Neural-network predictions for materials that may not exist (not simulated directly).

ML-DFT (r2SCAN) predicts that HfO2 with a crystalline RhRu overlayer, with 2 O/nm² at the interface (remark: a learned potential made the glass) has a work of adhesion Wad for rigid separation of 1.7 J/m².
ML-DFT (r2SCAN) gives ZrO2 with a W3Au overlayer (remark: a learned potential made the glass) a work of adhesion Wad for rigid separation of 2.0 J/m².
ML-DFT (r2SCAN) predicts that ZrO2 with a NiW overlayer (remark: a learned potential made the glass) has a work of adhesion Wad for rigid separation of 2.6 J/m².
ML-DFT (r2SCAN) predicts that Al2O3 with a largely disordered HfLu overlayer, with 2 O/nm² at the interface (remark: a learned potential made the glass) has a work of adhesion Wad for rigid separation of 4.4 J/m².